Estimated by a model fitted to DFT

surrogate HSE06 run on wurtzite GaN, La on Ga's site next to P on Ga's site (remark: shallow levels aren't counted) finished: position of the +2/0 level above the VBM = 2.89 eV
estimated HSE06 run on bixbyite In2O3 (space group Ia-3), Li_In-W_In complex finished: binding energy, neutral complex from neutral partners = 5.54 eV
ML-HSE06 run on hafnon, HfSiO4, first-neighbour pair formed by a single Mn atom replacing Si and Zn on the Si sublattice finished: binding energy of the pair in charge state +3 = 0.18 eV
estimated r2SCAN run on AlN (space group P63mc), interstitial As diffusion, wurtzite, charge +3 finished: migration enthalpy = 1.7 eV
ML-estimated HSE06 run on theta-Al2O3, nearest-neighbor pair of a C_i interstitial and a Ga_Al substitution finished: binding energy (positive if they attract) (Fermi level at mid-gap) = 0.03 eV
ML-predicted HSE06 run on β-Ga2O3 (space group C2/m), F_i-Fe_i pair finished: binding energy (positive if they attract) (Fermi level at the conduction band's bottom) = 0.37 eV
ML-HSE06 run on 4H-SiC, one C atom in an interstitial position as a nearest neighbour of Pd substituting for Si (remark: shallow levels aren't counted) finished: transition level above valence band (+2/+1) = 0.29 eV
surrogate HSE06 run on diamond, Li interstitial in the first coordination shell of an extra N atom between lattice sites (remark: shallow levels aren't counted) finished: thermodynamic charge transition level (+1/0) from the valence band = 1.46 eV
ML-predicted HSE06 run on monoclinic HfO2, Lu on the Hf sublattice with an extra O atom between lattice sites as its nearest neighbour finished: binding energy for Lu_Hf(-1) + O_i(+2) → Lu_Hf–O_i(+1) = 0.91 eV
ML-predicted r2SCAN run on InGaZnO4 (space group P2/m), interstitial Al diffusion, ordered crystalline, charge +1 finished: hopping barrier for long-range diffusion = 1.2 eV
ML-estimated r2SCAN run on Si (space group Fd-3m), Cu_Si–V_Si pair in charge state +1, diamond-cubic finished: migration enthalpy = 1.2 eV
ML-predicted HSE06 run on cubic GaAs, nearest-neighbour pair of an interstitial Cr atom and substitutional B on the Ga site (remark: shallow levels aren't counted) finished: transition level above valence band (+2/+1) = 0.1 eV
ML-estimated HSE06 run on monoclinic ZrO2 (space group P21/c), complex of a Ga atom occupying a Zr site and a Cr interstitial (remark: shallow levels aren't counted) finished: ε(-1/-2) − E_V = 4.82 eV
estimated HSE06 run on zinc-blende ZnS, rhenium in place of one zinc atom beside an Ag_Zn substitution finished: binding energy for E_F pinned at the valence band's top = 0.31 eV
surrogate HSE06 run on zincite (ZnO), C_O-Ni_i pair finished: binding energy of the complex formed via C_O(0) + Ni_i(+1) → C_O–Ni_i(+1) = 1.07 eV
estimated HSE06 run on cuprite Cu2O, nearest-neighbor pair of Zr at a Cu site and W replacing a Cu atom finished: binding energy at E_F = the conduction band's bottom = 0.42 eV